Estimates for ideal, clean interfaces

I41/amd Mo2N(101) on Pmn21 Cu2MgSiSe4(010) by ML-predicted r²SCAN+rVV10 (remark: this method failed a lab check: work of separation) → interface separation energy 1.91 J/m^2
tetragonal Bi₂O₂Te(103)/cubic CdSe(110) interface by ML-predicted r²SCAN+rVV10 → interface separation energy 0.62 J/m^2
Pnma NiSi(001) on Cmcm NiB(010) by ML-predicted r²SCAN+rVV10 → interface separation energy 3.06 J/m^2
cubic Li(100)/cubic SmRh(100) interface by ML-predicted r²SCAN+rVV10 → interface separation energy 2.63 J/m^2
hexagonal Ru(101̄0)/trigonal Ta₂C(0001) interface by ML-predicted r²SCAN+rVV10 → interface separation energy 6.41 J/m^2
Tl(0001)/IrSi(011) interface by ML-predicted r²SCAN+rVV10 (remark: this method has passed no lab check, and failed one on pairs that react) → work of interfacial separation per unit area 1.47 J/m^2
cubic SmRh(111)/cubic ZnTe(111)A interface by ML-predicted r²SCAN+rVV10 (remark: this method failed a lab check: work of separation) → interface separation energy 1.76 J/m^2
rhombohedral BaSiF₆(101̄0)/cubic Cs₂PtCl₆(100) interface by ML-predicted r²SCAN+rVV10 → interface separation energy 0.36 J/m^2
Sr(111)/LaAlO₃(112̄0) interface by ML-predicted r²SCAN+rVV10 (remark: this method failed a lab check: a work of adhesion's change between two substrates) → work of interfacial separation per unit area 0.92 J/m^2
Pm-3m YZn(111) on Fmmm Rb2P3(001) by ML-predicted r²SCAN+rVV10 (remark: this method failed a lab check: work of separation) → interface separation energy 0.8 J/m^2
cubic Na(111)/tetragonal AcOCl(001) interface by ML-predicted r²SCAN+rVV10 (remark: this method failed a lab check: work of separation) → interface separation energy 0.11 J/m^2
cubic NbIr₃(111)/cubic YP(100) interface by ML-predicted r²SCAN+rVV10 → interface separation energy 2.72 J/m^2
Al(111)/LiAlO₂(100) interface by ML-predicted r²SCAN+rVV10 (remark: this method failed a lab check: a work of adhesion's change between two substrates) → work of interfacial separation per unit area 0.41 J/m^2
orthorhombic NiSi(111)/monoclinic Ni₃Sn₄(001) interface by ML-predicted r²SCAN+rVV10 → interface separation energy 2.77 J/m^2
orthorhombic Cu₂GeTe₃(010)/cubic Pt(110) interface by ML-predicted r²SCAN+rVV10 → interface separation energy 2.51 J/m^2
cubic LaS(100)/TiO₂(112) (I4₁/amd) interface by ML-predicted r²SCAN+rVV10 (remark: this method failed a lab check: work of separation) → interface separation energy 1.43 J/m^2
P6/mmm YB2(10-11) on I4/mmm Mn2Au(110) by ML-predicted r²SCAN+rVV10 → interface separation energy 2.43 J/m^2
cubic TmTl(100)/orthorhombic Pd₃B(001) interface by ML-predicted r²SCAN+rVV10 → interface separation energy 3.58 J/m^2
hexagonal YGa₂(101̄1)/orthorhombic ScSi(010) interface by ML-predicted r²SCAN+rVV10 → interface separation energy 1.84 J/m^2
Be(0001)/HfC(110) interface by ML-predicted r²SCAN+rVV10 (remark: this method has passed no lab check, and failed one on pairs that react) → work of interfacial separation per unit area 3.92 J/m^2
cubic Cs₂SnCl₆(111)/tetragonal ZrO₂(101) interface by ML-predicted r²SCAN+rVV10 → interface separation energy 0.39 J/m^2
cubic Fe(110)/tetragonal YSi₂(001) interface by ML-predicted r²SCAN+rVV10 → interface separation energy 3.48 J/m^2
Fd-3m TiW(110) [bcc (110)] on Pnnm NiSb2(101) by ML-predicted r²SCAN+rVV10 → interface separation energy 2.8 J/m^2
Fm-3m NiSi2(111) on Fm-3m PbSe(111) by ML-predicted r²SCAN+rVV10 (remark: this method failed a lab check: work of separation) → interface separation energy 0.57 J/m^2
Pm-3m MgAu(100) on P42/mnm Ti2N(110) by ML-predicted r²SCAN+rVV10 → interface separation energy 3.37 J/m^2
P6/mmm TaB2(10-12) on Fm-3m Pt(111) by ML-predicted r²SCAN+rVV10 → interface separation energy 4.72 J/m^2
cubic FeRh(100)/W(111) (Pm3̄n) interface by ML-predicted r²SCAN+rVV10 → interface separation energy 5.49 J/m^2
hexagonal Ti₂GaC(0001)/cubic Sr₃SnO(100) interface by ML-predicted r²SCAN+rVV10 → interface separation energy 2.14 J/m^2
tetragonal MnAl(001)/rhombohedral Ni₃Se₂(101̄1) interface by ML-predicted r²SCAN+rVV10 → interface separation energy 2.38 J/m^2
monoclinic Ca₃WO₆(001)/cubic CsCl(110) interface by ML-predicted r²SCAN+rVV10 → interface separation energy 0.5 J/m^2
orthorhombic LaGaO₃(100)/cubic Li₂O(111) interface by ML-predicted r²SCAN+rVV10 → interface separation energy 0.7 J/m^2
Fd-3m HfW2(110) on Fd-3m Ca2Ta2O7(110) by ML-predicted r²SCAN+rVV10 (remark: this method failed a lab check: work of separation) → interface separation energy 1.9 J/m^2